Approximate values from a learned model for known or invented materials (not calculations).

ML-r2SCAN with HSE06 band edges run on CaMgSi [#62], P substituting for Si (remark: further charges may be stable) finished: (0/+1) donor level above the valence band = 0.28 eV